Calculated results with some random noise added

[approximate HSE06] ferroelectric orthorhombic HfO₂, Si at the Hf position neighboring Sr at the Hf position (Si_Hf–Sr_Hf) (remark: the host may rearrange around Si_Hf–Sr_Hf(0)): binding energy (positive if they attract) (between neutral defects) = 1.83 eV
[approximate r²SCAN] AlN (P63mc), P migration by the vacancy mechanism, wurtzite, on N's site, paired with a vacancy of N, charge +1: migration barrier (within the (0 0 1) plane) = 4.74 eV
[approximate HSE06] low quartz (SiO₂), Ge at the Si position neighboring a Si-site vacancy (Ge_Si–V_Si) (remark: Ge_Si–v_Si can rearrange into a lower defect): binding energy (positive if they attract) (between neutral defects) = 0.39 eV
[approximate HSE06] ZnGaInO₄ (No. 10), Li at the Zn position neighboring a Ga-site vacancy (Li_Zn–V_Ga), an ordered alloy (remark: Li_Zn–v_Ga(0) can rearrange into a lower defect; Li_Zn–v_Ga can rearrange into a lower defect; the host may rearrange around v_Ga(0); v_Ga can rearrange into a lower defect): binding energy (positive if they attract) (between neutral defects) = 1.82 eV
[approximate HSE06] CuAu-I ordered InGaAs2 (P-4m2), Si on Ga's site next to interstitial H, an ordered alloy (remark: Si_Ga–H_i(+2) can rearrange into a lower defect): transition level above valence band (+2/0) = 0.09 eV
[approximate HSE06] ZrSiO₄ (No. 141), O-site vacancy neighboring an interstitial H atom (V_O–Hᵢ) (remark: the atom fills the vacancy): transition level above valence band (+3/+1) = 2.33 eV
[approximate HSE06] monoclinic ZrO₂, Sr at the Zr position neighboring an interstitial H atom (Sr_Zr–Hᵢ) (remark: the host may rearrange around Sr_Zr–H_i(+2); a lower state of Sr_Zr–H_i(+2) may be missing; the host may rearrange around Sr_Zr(0)): binding energy (positive if they attract) (Sr_Zr(0) + H_i(+1) + h⁺ → Sr_Zr–H_i(+2)) = 0.91 eV
[approximate HSE06] zinc blende GaAs, antisite As on the Ga sublattice neighboring C at the As position (As_Ga–C_As): binding energy (positive if they attract) (As_Ga(+2) + C_As(-1) → As_Ga–C_As(+1)) = 0.48 eV
[approximate HSE06] zinc blende ZnS (No. 216), vacancy-mediated N diffusion on the S sublattice, q = -1 (remark: The lowest form's or the saddle's largest moves, in the smaller cell and then in HSE06, add up to over 0.8 Å, so HSE06's value is less sure): migration barrier (in all three dimensions) = 3.27 eV
[approximate HSE06] cubic Sc₂O₃, N at the O position neighboring Si at the Sc position (N_O–Si_Sc): transition level above valence band (+2/+1) = 1.9 eV
[approximate HSE06] 4H-SiC, Cl at the C position neighboring Ti at the Si position (Cl_C–Ti_Si): binding energy (positive if they attract) (Cl_C(+1) + Ti_Si(0) → Cl_C–Ti_Si(+1)) = 1.45 eV
[approximate HSE06] alpha-Al2O3 (R-3c), Ca on Al's site next to Ca on Al's site: binding energy (positive if they attract) (Ca_Al(-1) + Ca_Al(0) → Ca_Al–Ca_Al(-1)) = 0.67 eV
[approximate HSE06] diamond cubic Si (No. 227), Ge at a substitutional site neighboring Zn at a substitutional site (Ge_Si–Zn_Si): binding energy (positive if they attract) (between neutral defects) = 0.1 eV
[approximate HSE06] bixbyite In₂O₃, C at the O position neighboring Mg at the In position (C_O–Mg_In) (remark: C_O–Mg_In(+5) may not be converged; C_O–Mg_In(+3) has rearranged away from the named sites): transition level above valence band (+5/+3) = 1.98 eV
[approximate HSE06] β-Ga₂O₃ (No. 12), N at the O position neighboring an O-site vacancy (N_O–V_O): transition level above valence band (+3/+2) = 0.88 eV
[approximate HSE06] C-type Y₂O₃, N at the O position neighboring an O-site vacancy (N_O–V_O): binding energy (positive if they attract) (Fermi level at the conduction band's bottom) = -0.2 eV
[approximate HSE06] rock salt MgO, Li at the Mg position neighboring Ti at the Mg position (Li_Mg–Ti_Mg): binding energy (positive if they attract) (between neutral defects) = 4.77 eV
[approximate r²SCAN] zinc blende GaSb (No. 216), vacancy-mediated Zn diffusion on the Ga sublattice, q = -4 (remark: The guest and the vacancy have formal charges of one sign, so they may repel, and be kept together only by the definition): migration barrier (in all three dimensions) = 2.22 eV
[approximate HSE06] ZrHfO₄ (No. 7), Sc at the Hf position neighboring Y at the Zr position (Sc_Hf–Y_Zr), an ordered alloy: binding energy (positive if they attract) (Fermi level at the conduction band's bottom) = 0.1 eV
[approximate HSE06] beta-Si3N4 (P63/m), P on Si's site next to a vacancy of Si (remark: the host may rearrange around P_Si–v_Si(-2); P_Si–v_Si can rearrange into a lower defect; v_Si can rearrange into a lower defect): binding energy (positive if they attract) (P_Si(+1) + v_Si(-3) → P_Si–v_Si(-2)) = 2.7 eV
[approximate HSE06] 2H-MoS₂ (No. 194), O at the S position neighboring an interstitial H atom (O_S–Hᵢ): binding energy (positive if they attract) (O_S(0) + H_i(+1) → O_S–H_i(+1)) = 0.62 eV
[approximate HSE06] diamond (C), Si–vacancy pair (Si_C–V_C): binding energy (positive if they attract) (Si_C(0) + v_C(-1) → Si_C–v_C(-1)) = 5.2 eV
[approximate HSE06] hexagonal La₂O₃, Hf at the La position neighboring N at the O position (Hf_La–N_O) (remark: a level of Hf_La–N_O(-1) may be missing): transition level above valence band (-1/-2) = 5.21 eV
[approximate HSE06] zinc blende ZnSe (No. 216), As interstitial migration, q = -1 (remark: In r2SCAN, at the highest saddle, a mostly filled level lies 0.18 eV above the host's conduction edge, so with that method's gap the defect may not hold this charge there): migration barrier (in all three dimensions) = 0.4 eV
[approximate HSE06] hexagonal GaN, Zn at the Ga position neighboring an interstitial F atom (Zn_Ga–Fᵢ) (remark: Zn_Ga–F_i can rearrange into a lower defect): transition level above valence band (-1/-2) = 1.68 eV
[approximate HSE06] tetragonal SrTiO3 (I4/mcm), Mg on Ti's site next to a vacancy of O (remark: sensitive to the host's soft mode; the perfect host can distort, which the reference lacks; the host may rearrange around Mg_Ti–v_O(+2)): transition level above valence band (+2/0) = 0.54 eV
[approximate HSE06] diamond-cubic Ge, Si at a substitutional site neighboring an interstitial H atom (Si_Ge–Hᵢ): binding energy (positive if they attract) (Si_Ge(0) + H_i(+1) → Si_Ge–H_i(+1)) = 0.16 eV
[approximate HSE06] wurtzite ZnO, Li at the Zn position neighboring a Zn-site vacancy (Li_Zn–V_Zn) (remark: Li_Zn probably holds its hole too weakly here): binding energy (positive if they attract) (Li_Zn(-1) + v_Zn(0) → Li_Zn–v_Zn(-1)) = 0.64 eV
[approximate HSE06] HfSiO₄ (No. 141), Al at the Si position neighboring Al at the Si position (Al_Si–Al_Si) (remark: the host may rearrange around Al_Si–Al_Si(+1)): transition level below conduction band (+1/0) = 6.3 eV
[approximate HSE06] zinc blende BN (No. 216), vacancy-mediated In diffusion on the B sublattice, q = -3: migration barrier (in all three dimensions) = 3.29 eV
[approximate r²SCAN] zinc blende InP (No. 216), Ga interstitial migration, q = +1: migration barrier (in all three dimensions) = 1.51 eV
[approximate r²SCAN] cuprite Cu₂O (No. 224), N interstitial migration, q = +1, unpaired electrons: 2: migration barrier (in all three dimensions) = 1.25 eV